Estimates for ideal, clean interfaces

According to ML-r²SCAN+rVV10, HgIn(01-12) [R-3m] deposited on InS(010) [Pnnm] (remark: this method failed a lab check: work of separation) has a work of separation of 0.7 J/m². At the ML-r²SCAN+rVV10 level, P4/mmm MnIr(101) on Cmcm TlI(010) (remark: this method failed a lab check: work of separation) shows a work of separation of 0.9 J/m². According to ML-r²SCAN+rVV10, Rh(001)/TiB(101) (remark: this method has passed no lab check, and failed one on pairs that react) has a work of separation of 5.3 J/m². According to ML-r²SCAN+rVV10, SrRuO3(100) [Pnma] deposited on Co2AlSi2(11-20) [P-3m1] has a work of separation of 2.2 J/m².